Al$_{2}$GeSe (space group Pna2$_{1}$), Cd on the Al site by an ML model of the study of a defect (r²SCAN, against HSE06's band edges, with one trapped carrier's self-interaction removed) (remark: further charges may be stable) → defect formation energy (DFE) with E$_{F}$ at the center of the band gap, under defect-favoring growth conditions 0.9 eV
UCo$_{3}$B$_{2}$ (space group P6/mmm) by ML-DFT (r2SCAN) → estimated electronic band gap 0.0 eV
(11$\bar{1}$) Ba$_{2}$Ca$_{3}$Ge$_{2}$N$_{6}$ surface (space group C2/c) by ML-DFT (r2SCAN) → γ$_{surf}$ 0.9 J/m²
Be2GaAsS2 (space group Cmc21), (150) surface by ML-r²SCAN+rVV10 → γ$_{surf}$ 0.8 J/m²
SbPO2F2 (space group P3m1), (11-20) surface by ML-r²SCAN+rVV10 → ionisation energy 7.0 eV
Sc6Pt5Sn (space group I4/mmm) by ML-DFT (r2SCAN) → plasma energy 4.5 eV
ScTl$_{2}$CrS$_{2}$O$_{2}$ (space group P1) by ML-hybrid DFT (HSE06) → high-frequency dielectric constant ε$_{∞}$ 7.4
Zr$_{2}$Zn$_{7}$ (space group P4/nmm) by ML-DFT (r2SCAN) → r2SCAN plasma frequency 3.9 eV
(001) Ho$_{5}$Si$_{2}$S$_{3}$ surface (space group C2/m) by ML-DFT (r2SCAN) → WF 3.0 eV
CdHfN2 (space group Pna21), (120) surface by ML-DFT (r2SCAN) → γ$_{surf}$ 1.7 J/m²
(100) Sr$_{2}$OsH$_{6}$ surface (space group Fm$\bar{3}$m) by ML-DFT (r2SCAN) → γ$_{surf}$ 0.7 J/m²
interface between ZnMg and SiO$_{2}$ by ML-DFT (r2SCAN) (remark: a learned potential made the glass; this method failed a lab check) → Φ$_{m}$,eff 3.5 eV